Output of a DFT surrogate

ML-r2SCAN+rVV10 run on amorphous Sn67Si15In14Zr4 oxide (remark: a learned potential made the glass) finished: ⟨CN_cation⟩ = 5.59
ML-r2SCAN+rVV10 run on amorphous Si60La32Zr8 oxide (remark: a learned potential made the glass) finished: ⟨CN_cation⟩ = 5.18
ML-r2SCAN+rVV10 run on Ge0.48Nb0.26Ti0.2Al0.06Ox glass (remark: a learned potential made the glass) finished: ⟨CN_cation⟩ = 4.67
ML-r2SCAN+rVV10 run on amorphous Al41K26Si23Ca10 oxide (remark: a learned potential made the glass) finished: ⟨CN_cation⟩ = 4.98